Surrogate-model predictions

1. wurtzite AlN in P63mc, Mn-on-Al substitution next to one Fe atom in place of a host Al atom: ML-HSE06 (remark: shallow levels aren't counted) +1/0 level relative to the VBM 1.31 eV
2. diamond, Se_C-Te_C pair: ML-estimated HSE06 (remark: shallow levels aren't counted) transition level above valence band (0/-1) 4.93 eV
3. α-SnO, complex of C substituting for Sn and a Zr_Sn substitution: ML-HSE06 (remark: shallow levels aren't counted) ε(+2/0) referenced to the valence band edge 0.21 eV
4. polar orthorhombic HfO2, H_i interstitial beside Nb substituting for Hf: ML-estimated HSE06 (remark: shallow levels aren't counted) transition level above valence band (-2/-3) 5.58 eV
5. wurtzite GaN, Sc_Ga substitutional defect adjacent to a single Co interstitial: surrogate HSE06 (remark: shallow levels aren't counted) thermodynamic charge transition level (+2/+1) from the valence band 1.33 eV
6. bixbyite In2O3, interstitial oxygen beside a Sb_In substitution: ML-predicted HSE06 (remark: shallow levels aren't counted) ε(+2/0) referenced to the valence band edge 1.6 eV
7. α-Al2O3 in R-3c, Ni on Al's site next to Zr on Al's site: ML-predicted HSE06 (remark: shallow levels aren't counted) 0/-1 charge-state transition energy above the VBM 5.95 eV
8. hafnon, HfSiO4, nearest-neighbor pair of a chlorine atom at an interstitial site and a beryllium atom at an interstitial site: ML-HSE06 (remark: shallow levels aren't counted) transition level above valence band (+2/+1) 2.66 eV
9. wurtzite ZnO in P63mc, Sn in place of one Zn atom beside P at an O site: ML-HSE06 (remark: shallow levels aren't counted) transition level above valence band (+2/+1) 0.36 eV
10. diamond-cubic germanium in Fd-3m, pair made of interstitial vanadium and a substitutional arsenic atom: ML-estimated HSE06 (remark: shallow levels aren't counted) trap level Et − Ev (+/0) 0.54 eV
11. 4H-SiC, nearest-neighbour configuration of O at an interstitial site and Ni at an interstitial site: estimated HSE06 (remark: shallow levels aren't counted) position of the +2/+1 level above the VBM 0.12 eV
12. cubic BAs in F-43m, extra Li atom between lattice sites paired with one Si atom in place of a host B atom at nearest-neighbour distance: estimated HSE06 (remark: shallow levels aren't counted) transition level for +2/0 relative to the VBM 1.58 eV
13. zinc-blende GaP in F-43m, first-neighbour pair formed by As at a site normally held by Ga and one Li atom in an interstitial position: ML-estimated HSE06 (remark: shallow levels aren't counted) (+3/+2) level measured from the valence band maximum 0.35 eV
14. α-quartz SiO2, nearest-neighbor pair of a H atom at an interstitial site and a vacant O site: ML-predicted HSE06 (remark: shallow levels aren't counted) thermodynamic 0/-1 level above the valence band 5.58 eV
15. β-Ga2O3 in C2/m, interstitial O atom immediately neighbouring C at a site normally held by O: ML-estimated HSE06 (remark: shallow levels aren't counted) transition level for +2/0 relative to the VBM 3.04 eV
16. monoclinic ZrO2, Sr_Zr-O_i pair: ML-HSE06 (remark: shallow levels aren't counted) transition level above valence band (-2/-4) 2.86 eV